Formula; Symmetry; Functional; Remark; Result
F-43m GaP(110) on I41/a ZrGeO4(001); -; ML-r2SCAN+rVV10 with HSE06 band edges; -; hole barrier from GaP into ZrGeO4 3.5 eV
amorphous Si8Sb7S85; -; ML-r2SCAN+D3; a learned potential made the glass; estimated bandgap energy with band tails omitted 2.2 eV
triclinic C14H14Pb; P-1, No. 2; ML-r2SCAN+rVV10; -; conduction-band effective mass 2.0 m₀
Lu3Zn in contact with a-Al2O3; -; ML-r2SCAN meta-GGA; a learned potential made the glass; ideal work of separation with unrelaxed surfaces 4.0 J/m^2